Crystal  Functional  Interface energy [J/m²]
CoGa3 on CdTe(001)  ML-r2SCAN  0.74
NiZn on InGaAs2(001)  ML-r2SCAN  0.89